Formula & Symmetry & Functional & Remark & Result \\
\hline
monoclinic ZnSiO$_{3}$(110)/MAX-phase Ti$_{2}$AlN(0001) interface & - & ML-r2SCAN+rVV10 & this method failed a lab check & separation work 3.2 J m-2 \\
monolayer MoSSe (Se side down) on Pb(100) & - & ML-r2SCAN+rVV10 & - & work of separation without relaxation 0.4 J m-2 \\
ordered Ba$_{0.5}$Sr$_{0.5}$Ga$_{2}$O$_{4}$ & P2$_{1}$ & ML-HSE & - & estimated band-gap energy 4.8 eV \\
amorphous Cu39Te31Hf30 oxide & - & ML-r2SCAN+rVV10 & a learned potential made the glass & formation energy per atom -2.1 eV per atom \\
Zr$_{4}$CuS$_{8}$ & F-43m & ML-r2SCAN+rVV10 & - & shear modulus G 32 GPa \\
Mg$_{2}$RhO$_{5}$B & Pbam & ML-r²SCAN & - & m$_{e}$* 1.8 m₀ \\
Sn$_{2}$Pd$_{9}$Ca & P4/mmm & ML-r2SCAN, quasi-harmonic to first order & - & r2SCAN-calculated average linear thermal expansivity at T = 300 K 14 ×10⁻⁶ K⁻¹ \\
MgSi5O12 & P-1 & ML-r2SCAN+U+rVV10 and HSE06 & - & electronic dielectric constant 2.2 \\
Rh$_{3}$Pd$_{9}$Al$_{6}$Ca$_{4}$ & P4/mmm & ML-r²SCAN & - & shear modulus G 48 GPa \\
Ca2Ta3NbC2Se8 & R-3 & ML-HSE & - & estimated band-gap energy 0.4 eV \\
Nd$_{2}$Si$_{2}$B$_{5}$Os$_{3}$Rh & C2 & ML-r²SCAN & 4f levels left out & estimated band-gap energy 0.0 eV \\
C4H6N4O2 & Cmcm & ML-r2SCAN+rVV10 & - & compression modulus 24 GPa \\